# Values estimated by a neural network for materials that may not exist (not calculations)

compound  symmetry  functional  bulk modulus B [GPa]
La₅Pd₃  P6₃/mcm, no. 193  ML-DFT (r2SCAN)  50.3
Cs3P  P2  ML-r2SCAN+rVV10  10.9
Cu₂Ag₆Zn₃Ni₂  Pmma, no. 51  ML-DFT (r2SCAN)  124
Ni₃Co₂O₆  C2/m, no. 12  ML-r2SCAN+U  189